Machine-learning estimates, not calculations

Q: What does ML-predicted r2SCAN+rVV10 give for a W₂B(101) [I4/mcm]/PdGe(101) [Pnma] junction?
A: The W_sep is 3.62 J m-2.

Task: estimate the ML-predicted r2SCAN+rVV10 result for R-3m PdCoO2(0001) on P6422 TaSi2(10-10).
Answer: W_sep 5.07 J m-2

Q: What does ML-predicted r2SCAN+rVV10 give for a TaNi₂(110) [I4/mmm]/ZrO₂(111) [Fm3̄m] junction (remark: this method failed a lab check: work of separation)?
A: The W_sep is 1.68 J m-2.

Task: estimate the ML-predicted r2SCAN+rVV10 result for a ThN(100) [Fm3̄m]/Li₂Te(110) [Fm3̄m] junction (remark: this method failed a lab check: work of separation).
Answer: W_sep 0.7 J m-2

Task: estimate the ML-predicted r2SCAN+rVV10 result for I4/m Ti5Se4(100) on Fm-3m Pt(111).
Answer: W_sep 2.54 J m-2

Q: What does ML-predicted r2SCAN+rVV10 give for I41/amd Mo2N(100) on Im-3m Mo(110)?
A: The W_sep is 4.36 J m-2.

Q: What does ML-predicted r2SCAN+rVV10 give for a TaNi₂(110) [I4/mmm]/Ti₃O(0001) [P3̄1c] junction?
A: The W_sep is 4.71 J m-2.

Task: estimate the ML-predicted r2SCAN+rVV10 result for an Au(111) [Fm3̄m]/GeO₂(101̄0) [P3₁21] junction (remark: this method failed a lab check: work of separation).
Answer: W_sep 1.48 J m-2

Q: What does ML-predicted r2SCAN+rVV10 give for I41md NbAs(103) on P63/mmc TlInS2(0001) (remark: this method failed a lab check: work of separation)?
A: The W_sep is 0.53 J m-2.

Task: estimate the ML-predicted r2SCAN+rVV10 result for a ScNi₂(100) [Fd3̄m]/ZrGe₂(010) [Cmcm] junction.
Answer: W_sep 3.39 J m-2

Task: estimate the ML-predicted r2SCAN+rVV10 result for a CaZn₂As₂(0001) [P3̄m1]/MgCl₂(0001) [P3̄m1] junction.
Answer: W_sep 0.2 J m-2

Task: estimate the ML-predicted r2SCAN+rVV10 result for a V(110) [Im3̄m]/Cs(111) [Im3̄m] junction.
Answer: W_sep 0.72 J m-2

Task: estimate the ML-predicted r2SCAN+rVV10 result for a NiSb₂(101) [Pnnm]/Ti₅Si₄(100) [P4₁2₁2] junction.
Answer: W_sep 2.45 J m-2

Task: estimate the ML-predicted r2SCAN+rVV10 result for a Nb₄AlC₃(0001) [P6₃/mmc]/LaB₆(111) [Pm3̄m] junction.
Answer: W_sep 2.99 J m-2

Q: What does ML-predicted r2SCAN+rVV10 give for an Os(101̄0) [P6₃/mmc]/Ni(100) [Fm3̄m] junction?
A: The W_sep is 4.96 J m-2.

Task: estimate the ML-predicted r2SCAN+rVV10 result for a CoSi(111) [P2₁3]/Ti₂GaC(0001) [P6₃/mmc] junction.
Answer: W_sep 5.07 J m-2

Q: What does ML-predicted r2SCAN+rVV10 give for P63/mmc AlTi4N3(0001) on Fm-3m YB12(111)?
A: The W_sep is 8.31 J m-2.

Q: What does ML-predicted r2SCAN+rVV10 give for Fd-3m MgAl2O4(100) on I4/mmm XeF2(101)?
A: The W_sep is 1.68 J m-2.

Task: estimate the ML-predicted r2SCAN+rVV10 result for Im-3m Mo(110) on Fmmm Rb2P3(111) (remark: this method failed a lab check: work of separation).
Answer: W_sep 1.91 J m-2

Task: estimate the ML-predicted r2SCAN+rVV10 result for a SmRh(110) [Pm3̄m]/Ba₂ZnAs₂(010) [Ibam] junction (remark: this method failed a lab check: work of separation).
Answer: W_sep 1.1 J m-2

Q: What does ML-predicted r2SCAN+rVV10 give for a RuO₂(100) [P4₂/mnm]/BaPbO₃(001) [Imma] junction (remark: this method failed a lab check: work of separation)?
A: The W_sep is 1.77 J m-2.

Task: estimate the ML-predicted r2SCAN+rVV10 result for a CoGe₂(110) [Cmce]/AlSb(110) [F4̄3m] junction (remark: this method failed a lab check: work of separation).
Answer: W_sep 1.65 J m-2

Q: What does ML-predicted r2SCAN+rVV10 give for Pm-3m LaCd(100) on Fm-3m Ca(100)?
A: The W_sep is 1.73 J m-2.

Task: estimate the ML-predicted r2SCAN+rVV10 result for I41md NbP(001) on Cmc21 Ca3Ti2O7(100) (remark: this method failed a lab check: work of separation).
Answer: W_sep 1.54 J m-2